Rough figures, taken from calculations and perturbed at random.

Applied to an orthorhombic barium titanate (100)/barium zinc oxysulfide (010) junction, approximate r²SCAN+rVV10 with HSE06 band edges gives the valence offset (film less substrate) as about -2.20 eV.
Approximate r²SCAN+rVV10 with HSE06 band edges valence offset (film less substrate) for a dicalcium silicate (100)/silica(100) [P4$_1$2$_1$2] junction: 1.1 eV.
For P41212 SiO2(100) on Pm-3m Ca3BiN(110), the valence offset (film less substrate) at the approximate r²SCAN+rVV10 with HSE06 band edges level of theory is -4.89 eV.
For the valence offset (film less substrate) of C2/m As2Te3(201) on P63/mmc WS2(0001), approximate r²SCAN+rVV10 with HSE06 band edges yields about 0.00 eV.
Entry for an indium arsenide (110)/Ca$_4$Sb$_2$O(001) junction: approximate r²SCAN+rVV10 with HSE06 band edges valence offset (film less substrate) = about -0.20 eV.
The approximate r²SCAN+rVV10 with HSE06 band edges result for the valence offset (film less substrate) of a Ca$_3$VN$_3$(001)/manganese dioxide (101) junction is about 0.67 eV.
What does approximate r²SCAN+rVV10 with HSE06 band edges give for the valence offset (film less substrate) of a SnSb$_2$Te$_4$(0001)/tellurium dioxide (110) junction? 0.9 eV.
With the approximate r²SCAN+rVV10 with HSE06 band edges functional, the valence offset (film less substrate) for a trigonal silicon nitride (10$\bar{1}$0)/sodium sulfide (110) junction works out to -1.21 eV.
Q: What is the approximate r²SCAN+rVV10 with HSE06 band edges valence offset (film less substrate) for R-3c Fe2O3(01-12) on P63/mmc CuAlO2(11-20)? A: -0.69 eV.
Within approximate r²SCAN+rVV10 with HSE06 band edges, the valence offset (film less substrate) for a CaGa$_2$As$_2$(11$\bar{2}$0)/tetraindium tritelluride (010) junction comes to about 0.99 eV.
The predicted valence offset (film less substrate) for a barium calcium tungstate (112)/rhombohedral barium titanate (11$\bar{2}$0) junction, using approximate r²SCAN+rVV10 with HSE06 band edges, is 0.07 eV.
With exchange and correlation described by approximate r²SCAN+rVV10 with HSE06 band edges, the valence offset (film less substrate) for a disilicon dinitride oxide (100)/zinc fluoride (101) junction is about 1.38 eV.
